Surrogate-model predictions

surrogate r²SCAN+rVV10 gives Ir(001) on RhSi(001) (FeSi structure) (remark: this method has passed no lab check, and failed one on pairs that react) an interfacial work of separation of 4.2 J/m^2.

surrogate r²SCAN+rVV10 gives Th (100) (Fm3̄m) on top of Nb₂Se₃ (101̄) (P2₁/m) an interfacial work of separation of 1.8 J/m^2.

surrogate r²SCAN+rVV10 gives Sn (100) (I4₁/amd) on top of GaSb (111)A (F4̄3m) (remark: this method failed a lab check: work of separation) an interfacial work of separation of 0.7 J/m^2.

surrogate r²SCAN+rVV10 gives P4/nmm TaMoN(001) on R-3m Bi2GeTe4(0001) (remark: this method failed a lab check: work of separation) an interfacial work of separation of 0.7 J/m^2.

surrogate r²SCAN+rVV10 predicts that TiN (001) on a W-terminated W₂B (001) substrate (remark: this method has passed no lab check, and failed one on pairs that react) has an interfacial work of separation of 3.2 J/m^2.

surrogate r²SCAN+rVV10 gives Li₂CeN₂ (0001) (P3̄m1) on top of Rb₂TeCl₆ (111) (Fm3̄m) an interfacial work of separation of 0.8 J/m^2.

surrogate r²SCAN+rVV10 predicts that YGa₂ (112̄0) (P6/mmm) on top of Y₄C₅ (100) (Pbam) has an interfacial work of separation of 1.5 J/m^2.

surrogate r²SCAN+rVV10 predicts that ThRh₃ (110) (Pm3̄m) on top of NiAl (110) (Pm3̄m) has an interfacial work of separation of 4.3 J/m^2.

surrogate r²SCAN+rVV10 predicts that Ca₂Ge (001) (Pnma) on top of InTaO₄ (010) (P2/c) has an interfacial work of separation of 1.8 J/m^2.

surrogate r²SCAN+rVV10 predicts that Bi (011̄2) (R3̄m) on top of GaSb (110) (F4̄3m) (remark: this method failed a lab check: work of separation) has an interfacial work of separation of 0.5 J/m^2.

surrogate r²SCAN+rVV10 gives Pnma YCuS2(100) on Fm-3m BaS(100) an interfacial work of separation of 0.5 J/m^2.

surrogate r²SCAN+rVV10 gives ZrSiO₄ (100) (I4₁/amd) on top of K₂O (111) (Fm3̄m) an interfacial work of separation of 0.4 J/m^2.

surrogate r²SCAN+rVV10 gives Ir₂Si (001) (Pnma) on top of IrO₂ (100) (P4₂/mnm) an interfacial work of separation of 2.9 J/m^2.

surrogate r²SCAN+rVV10 predicts that PdCoO₂ (011̄2) (R3̄m) on top of Ga₂Te₅ (100) (I4/m) (remark: this method failed a lab check: work of separation) has an interfacial work of separation of 0.6 J/m^2.

surrogate r²SCAN+rVV10 predicts that KO (010) (Cmce) on top of Ca₂GeO₄ (101) (Pnma) has an interfacial work of separation of 1 J/m^2.

surrogate r²SCAN+rVV10 predicts that InN (101̄0) (P6₃mc) on top of K₂PtCl₆ (111) (Fm3̄m) has an interfacial work of separation of 0.8 J/m^2.

surrogate r²SCAN+rVV10 predicts that FeP₂ (101) (Pnnm) on top of MgIn₂S₄ (100) (Fd3̄m) has an interfacial work of separation of 0.9 J/m^2.

surrogate r²SCAN+rVV10 gives Y (0001) on a CoSi (001) substrate (remark: this method has passed no lab check, and failed one on pairs that react) an interfacial work of separation of 3.7 J/m^2.

surrogate r²SCAN+rVV10 gives Y₅Si₃ (101̄0) (P6₃/mcm) on top of FeSn (202̄1) (P6/mmm) an interfacial work of separation of 2.5 J/m^2.

surrogate r²SCAN+rVV10 predicts that Nb (110) (Im3̄m) on top of CoGe (110) (C2/m) has an interfacial work of separation of 4.2 J/m^2.

surrogate r²SCAN+rVV10 predicts that P63/mmc Pm(0001) on Fm-3m SrSe(100) (remark: this method failed a lab check: work of separation) has an interfacial work of separation of 0.9 J/m^2.

surrogate r²SCAN+rVV10 predicts that ZrRu (110) (Pm3̄m) on top of ZrMo₂ (111) (Fd3̄m) has an interfacial work of separation of 4.8 J/m^2.

surrogate r²SCAN+rVV10 predicts that LaPt₂ (110) (Fd3̄m) on top of MnAs (101̄0) (P6₃/mmc) has an interfacial work of separation of 2.1 J/m^2.

surrogate r²SCAN+rVV10 gives ZnAl₂Se₄ (100) (I4̄) on top of KF (100) (Fm3̄m) an interfacial work of separation of 0.2 J/m^2.

surrogate r²SCAN+rVV10 predicts that Al(111) on WSi2(110) (molybdenum disilicide structure) (remark: this method has passed no lab check, and failed one on pairs that react) has an interfacial work of separation of 2.8 J/m^2.

surrogate r²SCAN+rVV10 gives Ti₂GaN (0001) (P6₃/mmc) on top of Cu₂SiSe₃ (010) (Cc) (remark: this method failed a lab check: work of separation) an interfacial work of separation of 3.4 J/m^2.

surrogate r²SCAN+rVV10 gives Pbam Y4C5(100) on Pmn21 AgCu2PS4(010) (remark: this method failed a lab check: work of separation) an interfacial work of separation of 1.7 J/m^2.

surrogate r²SCAN+rVV10 gives Rb₂PbCl₆ (111) (Fm3̄m) on top of HfO₂ (101) (P4₂/nmc) an interfacial work of separation of 0.5 J/m^2.

surrogate r²SCAN+rVV10 gives YGe₃ (001) (Cmcm) on top of Mo₃Ge (111) (Pm3̄n) an interfacial work of separation of 3.5 J/m^2.

surrogate r²SCAN+rVV10 gives Pnma NiGe(101) on Cmc21 Ag5SbS4(010) (remark: this method failed a lab check: work of separation) an interfacial work of separation of 1.3 J/m^2.

surrogate r²SCAN+rVV10 gives MoC (101̄1) (P6̄m2) on top of Pd₂B (101) (Pnnm) an interfacial work of separation of 3.3 J/m^2.

surrogate r²SCAN+rVV10 predicts that Pm-3m TmIn3(110) on P63/mcm Zr5Ge3(10-10) has an interfacial work of separation of 2.7 J/m^2.